Within ML-r2SCAN+rVV10 with HSE06 band edges, CuPd(110) on NaTaO3(120) (orthorhombic perovskite structure) is found to have an electron Schottky barrier of 0.5 eV.

Within ML-r2SCAN+rVV10 with HSE06 band edges, the Ta(110)/HfSiO4(100) (zircon type) interface is found to have an electron Schottky barrier of 2.4 eV.

Within ML-r2SCAN+rVV10 with HSE06 band edges, the Tl(0001)/TiO2-ended BaTiO3(001) (cubic perovskite type) interface is found to have an electron Schottky barrier of 0.0 eV.

Within ML-r2SCAN+rVV10 with HSE06 band edges, Re(0001) on Si2N2O(010) (sinoite structure) is found to have an electron Schottky barrier of 4.1 eV.

Within ML-r2SCAN+rVV10 with HSE06 band edges, the Pt3Sn(111)/Nb2O5(111) (B-type pentoxide type) interface is found to have an electron Schottky barrier of 0.9 eV.

the Re(0001)/NaF(001) (rock salt type) interface was studied in ML-r2SCAN+rVV10 with HSE06 band edges, where its electron Schottky barrier equals 4.2 eV.

Pb(111) on BeAl2O4(100) (olivine structure) was studied in ML-r2SCAN+rVV10 with HSE06 band edges, where its electron Schottky barrier equals 4.9 eV.

Within ML-r2SCAN+rVV10 with HSE06 band edges, the Re(0001)/KMgF3(110) (cubic perovskite type) interface is found to have an electron Schottky barrier of 3.5 eV.

Within ML-r2SCAN+rVV10 with HSE06 band edges, Sn(100) on Sb2O3(100) (valentinite structure) is found to have an electron Schottky barrier of 1.3 eV.

the Ag(001)/YAlO3(010) (orthorhombic perovskite type) interface was studied in ML-r2SCAN+rVV10 with HSE06 band edges, where its electron Schottky barrier equals 4.2 eV.

the Cu(111)/LaPO4(010) (monazite type) interface was studied in ML-r2SCAN+rVV10 with HSE06 band edges, where its electron Schottky barrier equals 3.6 eV.

Within ML-r2SCAN+rVV10 with HSE06 band edges, the Fe(110)/SnO2(100) (rutile type) interface is found to have an electron Schottky barrier of -0.4 eV.

Within ML-r2SCAN+rVV10 with HSE06 band edges, the Cu(001)/CaO(110) (rock salt type) interface is found to have an electron Schottky barrier of 2.2 eV.

the Pd(001)/KCl(001) (rock salt type) interface was studied in ML-r2SCAN+rVV10 with HSE06 band edges, where its electron Schottky barrier equals 2.8 eV.

Al(001) on ZrO2(111) (baddeleyite structure) was studied in ML-r2SCAN+rVV10 with HSE06 band edges, where its electron Schottky barrier equals 1.0 eV.

Al3Sc(111) on BaSO4(001) (baryte structure) was studied in ML-r2SCAN+rVV10 with HSE06 band edges, where its electron Schottky barrier equals 3.3 eV.

the Ru(0001)/KBr(110) (rock salt type) interface was studied in ML-r2SCAN+rVV10 with HSE06 band edges, where its electron Schottky barrier equals 2.1 eV.

Within ML-r2SCAN+rVV10 with HSE06 band edges, the Pd(111)/Ca-ended CaZrO3(010) (orthorhombic perovskite type) interface is found to have an electron Schottky barrier of 2.7 eV.

Within ML-r2SCAN+rVV10 with HSE06 band edges, the CuAu(101)/YAlO3(100) (orthorhombic perovskite type) interface is found to have an electron Schottky barrier of 3.6 eV.

Within ML-r2SCAN+rVV10 with HSE06 band edges, the Pd(001)/LiAlO2(100) (γ-LiAlO2 type) interface is found to have an electron Schottky barrier of 2.8 eV.

the Ga(010)/LiGaO2(010) (β-NaFeO2 type) interface was studied in ML-r2SCAN+rVV10 with HSE06 band edges, where its electron Schottky barrier equals 1.4 eV.

Within ML-r2SCAN+rVV10 with HSE06 band edges, the Sc(0001)/BeO(11−20) (wurtzite type) interface is found to have an electron Schottky barrier of 4.2 eV.

Within ML-r2SCAN+rVV10 with HSE06 band edges, the Re(0001)/ZrSiO4(100) (zircon type) interface is found to have an electron Schottky barrier of 2.1 eV.

Within ML-r2SCAN+rVV10 with HSE06 band edges, Cu3Au(111) on BeO(10−10) (wurtzite structure) is found to have an electron Schottky barrier of 5.5 eV.

Within ML-r2SCAN+rVV10 with HSE06 band edges, the Fe(110)/ZrO2(110) (polar orthorhombic hafnia structure) interface is found to have an electron Schottky barrier of 1.8 eV.

the Ba(110)/Na2O(111) (antifluorite type) interface was studied in ML-r2SCAN+rVV10 with HSE06 band edges, where its electron Schottky barrier equals 0.7 eV.

Ta(110) on YPO4(100) (zircon structure) was studied in ML-r2SCAN+rVV10 with HSE06 band edges, where its electron Schottky barrier equals 3.2 eV.

Within ML-r2SCAN+rVV10 with HSE06 band edges, the Pt(111)/LiTaO3(10−10) (lithium niobate type) interface is found to have an electron Schottky barrier of 2.3 eV.

the CuZn(110)/LiF(001) (rock salt type) interface was studied in ML-r2SCAN+rVV10 with HSE06 band edges, where its electron Schottky barrier equals 6.3 eV.

the Na(110)/ThO2(110) (fluorite type) interface was studied in ML-r2SCAN+rVV10 with HSE06 band edges, where its electron Schottky barrier equals 1.8 eV.

Within ML-r2SCAN+rVV10 with HSE06 band edges, the Sb(0001)/SnO2-ended BaSnO3(001) (cubic perovskite type) interface is found to have an electron Schottky barrier of 0.1 eV.

Within ML-r2SCAN+rVV10 with HSE06 band edges, Os(0001) on ZrSiO4(101) (zircon structure) is found to have an electron Schottky barrier of 3.3 eV.